We used a machine-learned model to estimate what the named method would give for every value below; these are not calculations or measurements. Some random noise has been added.

Next is the ReSi (relaxed from COD 4124670)/SiGe(001) heterointerface hosting interstitial Sc (remark: an idealized interface), where estimated r2SCAN puts the interfacial segregation energy (energy at the preferred interface site, taking the semiconductor interior as zero) at -2.4 eV.
System: Ca at a site normally held by Ge in the first coordination shell of one C atom in an interstitial position in GeO2 (P42/mnm); functional: estimated HSE06; pair binding energy (neutral charge states, negative if unbound): 3.2 eV.
For a system consisting of germanium containing Ru at a site normally held by Ge and an extra Mn atom between lattice sites as nearest neighbours, the estimated HSE06 pairing energy (isolated neutral defects minus neutral pair, positive if bound) is 1.56 eV.
Turning to the vacancy-dopant cluster AsV in silicon with an extra Sc atom between lattice sites attached (remark: all defects neutral), the estimated HSE06 stepwise interstitial binding energy amounts to 3.86 eV.
The value we adopt for the estimated r2SCAN+rVV10 impurity-modified work of separation of the CuAu(101)-on-rhombohedral oxyfluoride-type YOF(0001) interface carrying 0.89 ML of H (remark: this method failed a lab check: a work of adhesion's change between two substrates) is 0.41 J/m2.
The predicted binding energy of the added interstitial for one H atom in an interstitial position bound to a dopant-vacancy complex of composition Zn2V in silicon (remark: all defects neutral), using estimated HSE06, is about 2.33 eV.
